Machine-learning estimates, not calculations

Hf3Al3C5(0001)/CoPt(100)
functional: ML-estimated r²SCAN+rVV10
W_sep: 3.37 J m⁻²

BiOI(001)/Ta3N5(001)
functional: ML-estimated r²SCAN+rVV10
W_sep: 0.39 J m⁻²

Ce(111) on VSi2(0001) (C40 structure)
functional: ML-estimated r²SCAN+rVV10
remark: this method has passed no lab check, and failed one on pairs that react
W_sep: 3 J m⁻²

TbTe(100)/NaRhO2(10-14)
functional: ML-estimated r²SCAN+rVV10
remark: this method failed a lab check: work of separation
W_sep: 1.57 J m⁻²

LaPt2(111)/BaMoO3(111)
functional: ML-estimated r²SCAN+rVV10
W_sep: 3.89 J m⁻²

film of Be(0001) on Y2SiO5(001) (X2 oxyorthosilicate type)
functional: ML-estimated r²SCAN+rVV10
remark: this method failed a lab check: a work of adhesion's change between two substrates
W_sep: 1.09 J m⁻²

film of Pb(001) on OsO2(101) (rutile type)
functional: ML-estimated r²SCAN+rVV10
remark: this method has passed no lab check, and failed one on pairs that react
W_sep: 1.05 J m⁻²

Sr2ZnN2(001)/SrBi2Ta2O9(100)
functional: ML-estimated r²SCAN+rVV10
W_sep: 1.5 J m⁻²